Rough figures, taken from calculations and perturbed at random

| compound | space group | case | functional | remark | result |
|---|---|---|---|---|---|
| bixbyite yttria | Ia-3, cubic | Al hopping between interstitial positions, charge state +3 | approximate HSE | - | migration barrier in all three dimensions 2.17 eV |
| HZO (HfZrO4) | Pc, monoclinic | V_Hf-V_O, ordered arrangement of the alloy atoms | approximate HSE | the host may rearrange around v_Hf–v_O(+1); the host may rearrange around v_Hf–v_O(0) | (+/0) defect level below the bottom of the conduction band 3.75 eV |